These calculated values have been blurred a little, so none is exact.

The value we adopt for the approximate DFT-HSE06 charge-state transition level (+2/+1) referenced to the VBM of the P_Si-V_Si associate in zircon-type ZrSiO₄ (remark: the host may rearrange around P_Si–v_Si(+2); P_Si–v_Si(+1) can rearrange into a lower defect; the host may rearrange around P_Si–v_Si(+1); P_Si–v_Si can rearrange into a lower defect; a lower state of P_Si–v_Si(+2) may be missing) is about 1.41 eV.
Note that the approximate DFT-r2SCAN charge-state transition level (−1/−3) referenced to the VBM for Al on Si's site next to C on O's site in alpha-quartz SiO2 (P3221) (remark: Al_Si–C_O(-1) is lower with its parts further apart; Al_Si–C_O(-3) has rearranged away from the named sites; Al_Si–C_O(-3) may not be converged) is about 5.2 eV.
Approximate PBE0 | the Ca_Zr-Ga_Zr associate in monoclinic zirconia (remark: the host may rearrange around Ca_Zr–Ga_Zr(0); the host may rearrange around Ca_Zr–Ga_Zr(-1)) | acceptor ionization energy (0/−1) | 1.4 eV
Result for the F_O-V_Mg associate in B1 magnesium oxide, approximate PBE0 level, charge-state transition level (+2/+1) referenced to the VBM: about 0.54 eV.
System: the Al_Hf-S_O associate in monoclinic hafnium oxide (No. 14) (remark: the host may rearrange around Al_Hf–S_O(+5); Al_Hf–S_O(+5) may not be converged; a level of Al_Hf–S_O may be missing); functional: approximate DFT-r2SCAN; charge-state transition level (+5/+3) referenced to the VBM: -0.22 eV.
When the W_Hf-Y_Zr associate in HfZrO₄ (HZO) (No. 7, ordered alloy phase) is treated with approximate DFT-r2SCAN, the charge-state transition level (−1/−2) referenced to the VBM is 3.93 eV.
System: the La_Hf-Ta_Hf associate in HfZrO₄ (HZO) (No. 7, ordered alloy phase) (remark: some electrons of La_Hf–Ta_Hf(-4) may be the host's own; some electrons of La_Hf–Ta_Hf(-5) may be the host's own; La_Hf–Ta_Hf(-5) may not be converged); functional: approximate DFT-r2SCAN; charge-state transition level (−4/−5) referenced to the VBM: 4.4 eV.
As for the C_Si-Nᵢ associate in 4H-silicon carbide (No. 186) (remark: the host may rearrange around C_Si–N_i(+3); C_Si–N_i(+2) can rearrange into a lower defect; the host may rearrange around C_Si–N_i(+2); C_Si–N_i can rearrange into a lower defect), the charge-state transition level (+3/+2) referenced to the VBM with approximate DFT-r2SCAN comes out at about -0.2 eV.
For the Se_S-V_S associate in molybdenite (molybdenum disulfide) (No. 194) (remark: Se_S–v_S(-1) has its parts in two layers), approximate DFT-r2SCAN gives the acceptor ionization energy (0/−1) as about 0.61 eV.
The charge-state transition level (−3/−5) referenced to the VBM that approximate PBE0 assigns to the Al_Y-Ge_Y associate in cubic yttrium oxide (remark: some electrons of Al_Y–Ge_Y(-3) may be the host's own; some electrons of Al_Y–Ge_Y(-5) may be the host's own; Al_Y–Ge_Y(-5) may not be converged) is 5.92 eV.
This section concerns the Mn_Ga-V_N associate in hexagonal gallium nitride, whose acceptor ionization energy (0/−1) in approximate DFT-r2SCAN is 2.22 eV.
